Estimated by a model fitted to DFT

formula & method & remark & result \\
\hline
NbTe4 (111) [P4/mcc]/PbBr2 (001) [Pnma] interface & estimated r2SCAN+rVV10 & this method failed a lab check: work of separation & work of separation (WoS) 0.27 J m⁻² \\
KNdS2 (10-11) [R-3m]/GaSe (0001) [P6_3/mmc] interface & estimated r2SCAN+rVV10 & - & work of separation (WoS) 0.18 J m⁻² \\
Pd3Te2 (010) [Cmcm]/KMgH3 (100) [Pm-3m] interface & estimated r2SCAN+rVV10 & this method failed a lab check: work of separation & work of separation (WoS) 0.82 J m⁻² \\
WSi2 (001) [I4/mmm]/MoP2 (010) [Cmc2_1] interface & estimated r2SCAN+rVV10 & - & work of separation (WoS) 2.41 J m⁻² \\
ThN (100) [Fm-3m]/CoB (210) [Pnma] interface & estimated r2SCAN+rVV10 & - & work of separation (WoS) 3.41 J m⁻² \\
interface between Au (001) and Ta-terminated Ta2N (10−11) & estimated r2SCAN+rVV10 & this method has passed no lab check, and failed one on pairs that react & interfacial cleavage energy 4.18 J m⁻² \\
TbHg (100) [Pm-3m]/CuAl2 (211) [I4/mcm] interface & estimated r2SCAN+rVV10 & - & work of separation (WoS) 2.71 J m⁻² \\
Pm-3m NbIr3(111) on Fm-3m Co(111) & estimated r2SCAN+rVV10 & - & work of separation (WoS) 4.64 J m⁻² \\
GdSb (100) [Fm-3m]/CaSc2O4 (001) [Pnma] interface & estimated r2SCAN+rVV10 & this method failed a lab check: work of separation & work of separation (WoS) 1.28 J m⁻² \\
I4/mmm OsAl2(101) on F-43m SiC(110) & estimated r2SCAN+rVV10 & - & work of separation (WoS) 4.19 J m⁻² \\
SrPd5 (0001) [P6/mmm]/Si2N2O (110) [Cmc2_1] interface & estimated r2SCAN+rVV10 & this method failed a lab check: work of separation & work of separation (WoS) 2.1 J m⁻² \\
Zr3O (0001) [R-3c]/YB2 (11-20) [P6/mmm] interface & estimated r2SCAN+rVV10 & - & work of separation (WoS) 3.39 J m⁻² \\